Estimated by a model fitted to DFT

| crystal | theory | remark | work of separation [J/m²] |
|---|---|---|---|
| interface between palladium(111) and TaN-ended ditantalum nitride (112̄1) (ε-Fe2N type) | ML-estimated r²SCAN+rVV10 | this method has passed no lab check, and failed one on pairs that react | 4.6 |
| orthorhombic AuSn₄(001)/trigonal Sb₂Te(0001) interface | ML-estimated r²SCAN+rVV10 | - | 0.5 |
| Pm-3m ScRh3(100) on Fm-3m LaMg3(110) | ML-estimated r²SCAN+rVV10 | - | 3.9 |
| P63/mmc Hf(10-10) on Pnma Li3PO4(100) | ML-estimated r²SCAN+rVV10 | this method failed a lab check: work of separation | 1.85 |